Neural-network predictions for possibly hypothetical materials

ML-DFT (r2SCAN) run on Ba3Al12PbS21 (space group P1) finished: formation energy = -1.46 eV atom⁻¹